NaBiCr2O8 in I-4 by ML-r²SCAN shifted to the HSE06 gap+SOC -> long-wavelength refractive-index anisotropy 0.134
LiPuSi3Pb2S12 in Pnnm by ML-r²SCAN+rVV10 -> splitting between the top valence band and the next same-spin band 0.002 eV
ZrLiP2 in P-6m2 by ML-DFT-r2SCAN -> ρ0λ product 18.3 ×10⁻¹⁶ Ω m²
Sr3Ta6O11 in P-3m1, (0001) facet, from the bulk band edges by ML-DFT-HSE06 -> conduction band minimum below the vacuum level 1.69 eV
Hf2O3Se in P4/nmm by ML-DFT-r2SCAN -> electron effective mass mn* (density of states) 1.10 m0
AlAs2P2 in P4_12_12 by ML-DFT-r2SCAN -> magnetization M 0.000 Bohr magnetons per atom
RbBa2TlF8 in P2_1 by ML-DFT-r2SCAN -> r2SCAN gap without SOC 3.86 eV
AlVGaFeW2O11 in P-1 by ML-r²SCAN+U -> pressure coefficient of the band gap dE_g/dP -9 meV/GPa
AgZnGaSe3 in Cm by ML-r²SCAN+rVV10 -> lattice vibrational free energy at 1000 K -455 meV atom⁻¹
NaGaSi2O6 in C2/c by ML-r²SCAN+SOC -> valence-band spin splitting 0.00 meV
cadmium gallium sulfide (CdGa2S4) in I-4 by ML-r²SCAN+rVV10 and r²SCAN -> Eb (hole polaron) 58 meV
Sc4Ru2PtIn in R-3m by ML-DFT-r2SCAN -> C13 90 GPa
Ra4SbAsO in I4mm by ML-r²SCAN+rVV10 and r²SCAN -> maximum effective transverse piezoelectric coefficient e31,f 0.201 C/m²
LaAg3Cu2 in Cmmm by ML-DFT-r2SCAN -> reflectivity at 550 nm 59.0 %
CsAsP2S6 in P2/c by ML-DFT-r2SCAN -> r2SCAN gap without SOC 2.39 eV
Nb2Ga in I4/mmm by ML-DFT-r2SCAN -> interband ε2 at 0.5 eV 43.4